Formula  Method  Remark  Predicted electronic band gap taking tail states into account [eV]
a-Ge35.5O51.6N12.9  ML-HSE06 hybrid DFT  a learned potential made the glass  3.57